Estimates from a network trained on simulations for materials that may not exist (not first-principles results).

We ran ML-r2SCAN+rVV10 on a Ti2AlN(0001)/Br(111) [Fm-3m] junction (remark: this method failed a lab check) and found that its ideal work of separation is 3.8 J m⁻².
When monolayer PtS2 on ZrSiTe is calculated with ML-r2SCAN+rVV10, the unrelaxed separation energy per unit area is 0.3 J m⁻².
When monolayer GeS on TaN(100) is calculated with ML-r2SCAN+rVV10, the unrelaxed separation energy per unit area is 2.7 J m⁻².
We ran ML-r2SCAN meta-GGA on amorphous LaSiOx (La:Si = 74:26) (remark: a learned potential made the glass) and found that its estimated electronic band gap taking tail states into account is 4.2 eV.